InP/InAsP (P fraction 0.9375) interface, coherently strained to (001)-oriented GaAs by ML-HSE06+SOC (remark: this method failed a lab check) => valence-band offset (InP minus InAs₀.₀₆₂₅P₀.₉₃₇₅) -0.05 eV
ScAsSe₃S (space group P1̄, triclinic), selenium self-interstitial by ML-HSE (remark: further charges may be stable) => E(+/0) - E_VBM 0.64 eV